* orthorhombic barium strontium iron nitride (BaSrFeN₂) (No. 18): ML-r²SCAN (remark: without LO-TO splitting) highest Γ-point phonon frequency 670 1/cm
* monoclinic silver indium aluminum telluride (AgInAl₄Te₈) (No. 5): ML-r2SCAN+rVV10 (remark: without LO-TO splitting) highest Γ-point phonon frequency 343 1/cm
* Nb2NiPtIr2 (I-42d): ML-r²SCAN (remark: without LO-TO splitting) highest Γ-point phonon frequency 229 1/cm
* tetragonal La₈AlZn₃Ag₈ intermetallic (No. 141): ML-r²SCAN (remark: without LO-TO splitting) highest Γ-point phonon frequency 201 1/cm
* hexagonal rubidium sodium nickel fluoride (RbNa₂Ni₄F₁₁) (No. 194): ML-r2SCAN+U (remark: without LO-TO splitting) highest Γ-point phonon frequency 531 1/cm
* trigonal lanthanum carbide (LaC₉) (No. 164): ML-r²SCAN (remark: without LO-TO splitting) highest Γ-point phonon frequency 1493 1/cm
* triclinic Cs₂RbBa₂Mo₂O₈(AsO₄) (No. 2): ML-r2SCAN0 (remark: without LO-TO splitting) highest Γ-point phonon frequency 971 1/cm
* orthorhombic bismuth aluminum telluride (BiAl₃Te₃) (No. 36): ML-r2SCAN+rVV10 (remark: without LO-TO splitting) highest Γ-point phonon frequency 372 1/cm